Surrogate-model predictions

ML-estimated r²SCAN+rVV10 gives P4/mbm V3B2(110) on Imma NiFe2O4(100) [spinel (110)] (remark: this method failed a lab check: work of separation) a work of separation (WoS) of 3.83 J/m².
ML-estimated r²SCAN+rVV10 gives a tetragonal TiAlN2 (110) [rock salt (100)]/orthorhombic BiCuS2 (001) junction (remark: this method failed a lab check: work of separation) a work of separation (WoS) of 1.12 J/m².
ML-estimated r²SCAN+rVV10 gives a monoclinic GdTaO4 (001)/orthorhombic Ag2O3 (010) junction a work of separation (WoS) of 1.69 J/m².
ML-estimated r²SCAN+rVV10 predicts that a cubic ZrB12 (100)/SiO2 (100) (I-42d) junction (remark: this method failed a lab check: work of separation) has a work of separation (WoS) of 1.99 J/m².
ML-estimated r²SCAN+rVV10 gives a hexagonal Ti2GaN (0001)/hexagonal Ti2AlC (0001) junction a work of separation (WoS) of 4.91 J/m².
ML-estimated r²SCAN+rVV10 gives a cubic YZn (111)/rhombohedral Ti2O3 (0001) junction a work of separation (WoS) of 2.99 J/m².
ML-estimated r²SCAN+rVV10 predicts that a tetragonal PdHg (101)/monoclinic NiPS3 (001) junction (remark: this method failed a lab check: work of separation) has a work of separation (WoS) of 0.69 J/m².
ML-estimated r²SCAN+rVV10 gives a cubic Ti3AlC (110)/cubic NiAl (110) junction a work of separation (WoS) of 3.98 J/m².
ML-estimated r²SCAN+rVV10 predicts that Pnma Pt2Ge3(001) on Fm-3m KBr(100) (remark: this method failed a lab check: work of separation) has a work of separation (WoS) of 0.31 J/m².
ML-estimated r²SCAN+rVV10 gives a trigonal Ba5Ta4O15 (0001)/trigonal SrMg2As2 (0001) junction a work of separation (WoS) of 0.73 J/m².
ML-estimated r²SCAN+rVV10 predicts that P63/mmc Hf(10-11) on Fm-3m Co2FeAl(110) has a work of separation (WoS) of 4.24 J/m².
ML-estimated r²SCAN+rVV10 predicts that P63/mmc Hf2S(0001) on Fm-3m CrN(100) (remark: this method failed a lab check: work of separation) has a work of separation (WoS) of 3.23 J/m².
ML-estimated r²SCAN+rVV10 predicts that Be(0001) on LiF(110) (rock salt structure) (remark: this method failed a lab check: a work of adhesion's change between two substrates) has an interfacial cleavage energy of 0.55 J/m².
ML-estimated r²SCAN+rVV10 gives a rhombohedral PdCoO2 (01-15)/cubic TiIr3 (111) junction a work of separation (WoS) of 3.07 J/m².
ML-estimated r²SCAN+rVV10 gives Cu (111) on an IrSi (011) substrate (remark: this method has passed no lab check, and failed one on pairs that react) an interfacial cleavage energy of 3.15 J/m².
ML-estimated r²SCAN+rVV10 predicts that an orthorhombic Zr2Se (100)/orthorhombic YAlO3 (100) junction (remark: this method failed a lab check: work of separation) has a work of separation (WoS) of 1.29 J/m².